Rough figures, taken from calculations and perturbed at random.

Within the approximate r2SCAN+rVV10 with HSE06 band edges approximation, the barrier height for holes going from PtSe<sub>2</sub> to PtSeTe for 1L-PtSeTe/1L-PtSe<sub>2</sub> (remark: this method failed a lab check: barrier for holes) takes the value about -1.53 eV.
Density functional theory with approximate r2SCAN+rVV10 with HSE06 band edges puts the barrier height for holes going from PtSTe to GeH for GeH on PtSTe (remark: this method failed a lab check: barrier for holes) at about 0.03 eV.
[approximate r2SCAN+rVV10 with HSE06 band edges] The barrier height for holes going from WSi<sub>2</sub>N<sub>4</sub> to PbFI for 1L-PbFI/1L-WSi<sub>2</sub>N<sub>4</sub> (remark: this method failed a lab check: barrier for holes) is about 1.45 eV.
Checked the approximate r2SCAN+rVV10 with HSE06 band edges barrier height for holes going from PtSeS to GaGeTe for 1L-GaGeTe/1L-PtSeS (remark: this method failed a lab check: barrier for holes) and got about -1.0 eV.
The approximate r2SCAN+rVV10 with HSE06 band edges result for the barrier height for holes going from Mo<sub>0.75</sub>W<sub>0.25</sub>S<sub>2</sub> to WSeS of 1L-WSeS/1L-Mo<sub>0.75</sub>W<sub>0.25</sub>S<sub>2</sub> (remark: this method failed a lab check: barrier for holes) is -0.40 eV.
Evaluating the barrier height for holes going from MoO<sub>3</sub> to Bi<sub>2</sub>Te<sub>2</sub>S for 1L-Bi<sub>2</sub>Te<sub>2</sub>S/1L-MoO<sub>3</sub> (remark: unreliable, as it has next to no gap; this method failed a lab check: barrier for holes) with approximate r2SCAN+rVV10 with HSE06 band edges gives about -2.60 eV.
[approximate r2SCAN+rVV10 with HSE06 band edges] The barrier height for holes going from PtSTe to In<sub>2</sub>Se<sub>3</sub>-tet for 1L-In2Se3-tet/1L-PtSTe (remark: this method failed a lab check: barrier for holes) is 0.69 eV.
Here the barrier height for holes going from MoSe<sub>2</sub> to MoTe<sub>2</sub> for MoTe2 on MoSe2 (remark: this method failed a lab check: barrier for holes) is given by approximate r2SCAN+rVV10 with HSE06 band edges as -0.33 eV.
Applied to 1L-MoS<sub>2</sub>/1L-MoSi<sub>2</sub>N<sub>4</sub> (remark: this method failed a lab check: barrier for holes), approximate r2SCAN+rVV10 with HSE06 band edges gives the barrier height for holes going from MoSi<sub>2</sub>N<sub>4</sub> to MoS<sub>2</sub> as -0.1 eV.
Within the approximate r2SCAN+rVV10 with HSE06 band edges approximation, the barrier height for holes going from WSe<sub>2</sub> to MoTeSe for 1L-MoTeSe/1L-WSe<sub>2</sub> (remark: this method failed a lab check: barrier for holes) takes the value about 1.1 eV.
